Machine-learning estimates for known or invented materials.

Formula  Space group  Functional  Reflectance at 633 nm [%]
Sc6Sb3MoS2  C2/m  ML-r2SCAN meta-GGA  44.1
Hf10Ga3Sb3  P-62m  ML-r2SCAN meta-GGA  53.1
Zr2CuAl3  R-3m  ML-r2SCAN meta-GGA  52.5
Ba4Rh2AgZn  P-6m2  ML-r2SCAN+rVV10  44.5